Sn5TeS4 in Pnma
functional: ML-r²SCAN
E_form: -0.4 eV per atom

Fe5Ge4Au in P4/m
functional: ML-r²SCAN
modulus of rigidity: 45 GPa

Ba3Si8P14 in P21/c
functional: ML-r²SCAN
modulus of rigidity: 37 GPa

Ra3ScCrO6 in R-3c, pair of Cr_Sc and Sc_Cr antisite defects, charge: 0
functional: ML-r²SCAN+U
ΔE for site exchange of a nearby atom pair: 1.5 eV

ZnNi3Sn4P16O48 in C2/c
functional: ML-r²SCAN+U and HSE06
εs: 9

InVO4-III, Ge-on-vanadium substitution (Ge_V)
functional: ML-HSE
remark: further charges may be stable
trap level Et − Ev (0/1-): 1.3 eV

melt-quenched amorphous Ge38In62
functional: ML-r²SCAN with HSE06's shift
remark: a learned potential made the glass; this method failed a lab check
estimated Tauc band gap: 0.4 eV

Ag2Sc2HfSe6 in C2/m
functional: ML-HSE
estimated electronic band gap: 1.5 eV

Ba4Sn23 in Pm-3n
functional: ML-r²SCAN, quasi-harmonic to first order
r²SCAN orientation-averaged coefficient of linear thermal expansion at 300 K: 20 10⁻⁶/K

strontium molybdate (001)/lanthanum disilicate (100) stack
functional: ML-r²SCAN+rVV10
remark: this method failed a lab check
work of separation per unit area: 0.8 J/m2

V2Sc2N5 in C2/m
functional: ML-r²SCAN
modulus of rigidity: 106 GPa

Eu2HgSiN4 in Pmn21, neutral Eu vacancy, Eu-rich
functional: ML-r²SCAN
formation energy: 6.1 eV